Values estimated by a neural network for real and hypothetical materials (not calculations):

With ML-HSE06 with spin–orbit coupling, we obtain for indium arsenide/In₀.₇₅Al₀.₂₅As₀.₀₆₂₅P₀.₉₃₇₅, coherently strained to (001)-oriented AlAs₀.₈₇₅Sb₀.₁₂₅ (remark: this method failed a lab check) a conduction-band offset (second layer minus the first layer) of 0.80 eV.
Calculations on GaAs0.875P0.125/Al0.3125Ga0.6875As0.875P0.125 on GaAs(001) with ML-HSE06 with spin–orbit coupling (remark: this method failed a lab check) yield a conduction-band offset (second layer minus the first layer) of 0.22 eV.
Calculations on InₓAl₁₋ₓAs (x = 0.5)/indium phosphide, coherently strained to (110)-oriented GaAs with ML-HSE06 with spin–orbit coupling (remark: this method failed a lab check) yield a conduction-band offset (second layer minus the first layer) of -0.16 eV.
With ML-HSE06 with spin–orbit coupling, we obtain for germanium/InₓGa₁₋ₓP (x = 0.4375), coherently strained to (110)-oriented GaAs (remark: this method failed a lab check) a conduction-band offset (second layer minus the first layer) of 0.24 eV.
Calculations on Hg₀.₁₈₇₅Cd₀.₈₁₂₅S₀.₈₇₅Te₀.₁₂₅/MgS₀.₀₆₂₅Se₀.₃₇₅Te₀.₅₆₂₅, coherently strained to (001)-oriented InAs with ML-HSE06 with spin–orbit coupling (remark: this method failed a lab check) yield a conduction-band offset (second layer minus the first layer) of 1.58 eV.
Calculations on GaAs₁₋ₓPₓ (x = 0.75)/ZnS₁₋ₓTeₓ (x = 0.5625), coherently strained to (001)-oriented GaAs with ML-HSE06 with spin–orbit coupling (remark: this method failed a lab check) yield a conduction-band offset (second layer minus the first layer) of 0.27 eV.
With ML-HSE06 with spin–orbit coupling, we obtain for GaAs₁₋ₓSbₓ (x = 0.5)/indium phosphide, coherently strained to (001)-oriented Si₀.₇₂Ge₀.₂₈ (remark: this method failed a lab check) a conduction-band offset (second layer minus the first layer) of -0.30 eV.
With ML-HSE06 with spin–orbit coupling, we obtain for AlAs0.8125Sb0.1875/In0.5625Ga0.4375P on InP(110) (remark: this method failed a lab check) a conduction-band offset (second layer minus the first layer) of -0.52 eV.
With ML-HSE06 with spin–orbit coupling, we obtain for In₀.₃₇₅Ga₀.₆₂₅As₀.₃₇₅Sb₀.₆₂₅/InₓGa₁₋ₓAs (x = 0.6875), coherently strained to (001)-oriented GaSb (remark: this method failed a lab check) a conduction-band offset (second layer minus the first layer) of -0.42 eV.
With ML-HSE06 with spin–orbit coupling, we obtain for InₓGa₁₋ₓAs (x = 0.4375)/In₀.₈₁₂₅Al₀.₁₂₅Ga₀.₀₆₂₅As₀.₀₆₂₅P₀.₉₃₇₅, coherently strained to (110)-oriented GaAs (remark: this method failed a lab check) a conduction-band offset (second layer minus the first layer) of 0.32 eV.
Calculations on In₀.₀₆₂₅Al₀.₅₆₂₅Ga₀.₃₇₅N/AlₓGa₁₋ₓN (x = 0.5625), coherently strained to (0001)-oriented ZnO with ML-HSE06 with spin–orbit coupling (remark: this method failed a lab check) yield a conduction-band offset (second layer minus the first layer) of 0.18 eV.
Calculations on In0.125Al0.875As/Al0.1875Ga0.8125Sb on In0.6875Ga0.3125As(001) with ML-HSE06 with spin–orbit coupling (remark: this method failed a lab check) yield a conduction-band offset (second layer minus the first layer) of 0.30 eV.
With ML-HSE06 with spin–orbit coupling, we obtain for InₓGa₁₋ₓAs (x = 0.4375)/InₓAl₁₋ₓP (x = 0.375), coherently strained to (001)-oriented InP (remark: this method failed a lab check) a conduction-band offset (second layer minus the first layer) of 0.53 eV.
Calculations on AlAs₁₋ₓPₓ (x = 0.125)/InₓAl₁₋ₓAs (x = 0.25), coherently strained to (001)-oriented InP with ML-HSE06 with spin–orbit coupling (remark: this method failed a lab check) yield a conduction-band offset (second layer minus the first layer) of 0.26 eV.
Calculations on In0.5Al0.5P/GaAs0.9375Sb0.0625 on GaAs(110) with ML-HSE06 with spin–orbit coupling (remark: this method failed a lab check) yield a conduction-band offset (second layer minus the first layer) of -0.15 eV.
Calculations on InₓGa₁₋ₓSb (x = 0.0625)/In₀.₆₈₇₅Al₀.₃₁₂₅As₀.₂₅Sb₀.₇₅, coherently strained to (110)-oriented InSb with ML-HSE06 with spin–orbit coupling (remark: this method failed a lab check) yield a conduction-band offset (second layer minus the first layer) of 0.19 eV.